Surrogate-model predictions

estimated HSE06 gives F on O's site next to interstitial Cu in monoclinic ZrO2 a stabilization energy of the pair in F_O(+1) + Cu_i(+1) → F_O–Cu_i(+2) of -0.07 eV.
ML-predicted r2SCAN predicts that Fe migration by the vacancy mechanism in Sc2O3 (Ia-3) (bixbyite, on Sc's site, paired with a vacancy of Sc, charge -2) has a hopping barrier for long-range diffusion of 2.34 eV.